Surrogate-model predictions for materials that may not exist (not simulated directly):

ML-r²SCAN+rVV10 with HSE06 band edges run on In2AlTe3 (C2/m), V_Al center, in the growth regime where the defect forms most readily (remark: further charges may be stable) finished: energy of defect formation with the Fermi level at the gap centre = 1.13 eV
ML-r²SCAN+rVV10 with HSE06 band edges run on Os (0001)–zircon-type ZrSiO4 (100) interface finished: E_c − E_F at the interface = 2.38 eV
ML-r²SCAN+D3 run on a-S0.8Ge0.12Si0.08 (remark: a learned potential made the glass) finished: predicted band gap excluding tail states = 2.51 eV
ML-r²SCAN+rVV10 run on CaPbTe2 (P4/nmm) finished: shear elastic modulus = 23.9 GPa
ML-DFT-r2SCAN run on Sb5PbRu4 (P4/mmm) finished: predicted electronic band gap = 0.00 eV
ML-r²SCAN+rVV10 with HSE06 band edges run on C2/c LaNbO4(110) on P-421m AgYTe2(001) finished: valence band offset of the film with respect to the substrate = -2.93 eV
ML-DFT-r2SCAN run on NiPdSe2 (P-4m2) finished: formation enthalpy = -0.30 eV atom⁻¹
ML-DFT-r2SCAN run on Ca2PbZrO6 (R3) finished: K_0 = 132 GPa
ML-r²SCAN+rVV10 run on a-BNH (atomic ratio B:N:H = 53:28:19, 2.915 g/cc) (remark: a learned potential made the glass) finished: modulus of elasticity = 524 GPa
ML-r²SCAN+rVV10 with HSE06 band edges run on Fm-3m Ar(100) on Pa-3 SrN2O6(100), fit 2 finished: valence band offset of the film with respect to the substrate = -1.44 eV
ML-r²SCAN+rVV10 run on amorphous Nb88Sc12 oxide (remark: a learned potential made the glass) finished: modulus of elasticity = 71 GPa
ML-r²SCAN+U+rVV10 run on Ta2MoO7 (Pnna), (100) surface finished: ionisation energy = 5.92 eV